Machine-learning estimates for possibly hypothetical materials.

ML-HSE06 predicts that ordered KBr₀.₂Cl₀.₈ (R3̄m) has a predicted E_gap of 5.82 eV.